{"formula": "Mg15Mn10Ir6Rh9", "sg": "Pmmn", "xc": "ML-r²SCAN", "−Re(ε)/Im(ε) at a wavelength of 633 nm": 0.15}
{"formula": "tetragonal MgHfZrZn", "sg": "No. 99", "xc": "ML-r²SCAN", "width of the hyperbolic region [eV]": 0.000}
{"formula": "tetragonal K3Ge2In", "sg": "No. 123", "xc": "ML-r²SCAN", "interband ε2 at 0.75 eV": 10.8}
{"formula": "orthorhombic CsTl2F7", "sg": "No. 65", "xc": "ML-r2SCAN shifted to the HSE06 gap", "predicted optical absorption onset relative to Eg [eV]": 0.573}
{"formula": "tetragonal Ag4Au4Si", "sg": "No. 139", "xc": "ML-r²SCAN", "solar absorptance αs (opaque) [%]": 23.7}
{"formula": "rhombohedral Mn2FeTaO6", "sg": "No. 146", "xc": "ML-r2SCAN+U", "K/μ": 2.37}
{"formula": "trigonal Ni2N (dinickel nitride)", "sg": "No. 164", "xc": "ML-r²SCAN", "Js [T]": 0.022}
{"formula": "trigonal ZrScZnPt3", "sg": "No. 164", "xc": "ML-r²SCAN", "K/μ": 4.20}
{"formula": "KSr(CO3)2", "sg": "C2/c", "xc": "ML-r²SCAN", "remark": "probably metallic, and in good metals electrons carry most of the heat", "κL,min [W/mK]": 0.90}
{"formula": "TiVO4", "sg": "C2/m", "case": "at 300 K", "xc": "ML-r2SCAN+U", "median group velocity of heat-carrying phonons [km/s]": 3.78}
{"formula": "Nd2HoAl20Ru6O10", "sg": "Cmcm", "xc": "ML-r²SCAN", "ρ × λ (worst axis) [×10⁻¹⁶ Ω m²]": 232}
{"formula": "SrErIn", "sg": "Pnma", "xc": "ML-r²SCAN", "Im(ε) at 633 nm": 19.1}